Estimates, from a fitted model

compound | ML-estimated band gap [eV]
Nd2ScTaO7: 4.25
ErNi0.912Fe0.048Sb: 0.17
CuBiIO2 (space group P21/m): 1.46
SrTlSbS3: 1.95
Cs2AgBiBr5.9I0.1: 2.16
Nd3MoCl3O6: 3.13
Sr10Be3Sb9: 1.06
Mg0.4Cu0.6O: 1.33
HoBrO: 5.61
CaV2SbO8 (space group I41/amd): 2.75
Al0.08Sn0.92O2: 4.02
Cs2Cd2PdCl8: 2.50
SnH5CI1.3Br1.7N2 (space group Amm2): 1.88
Rb4In4Si19: 1.08
Sr2Mo3O8: 0.93
Rb0.02Cs1.98Cd3Te4: 2.46
Mg0.2Mn0.8GeN2: 2.80
LaAlS3: 2.93
Na2Ga2SnTe6: 1.10
Ba3Dy2As4S16: 2.49
Mn2AsBiSe5: 0.91
Eu2SnGe2S6O: 2.11
MnAs2Te: 0.73
SrO0.94S0.06: 5.06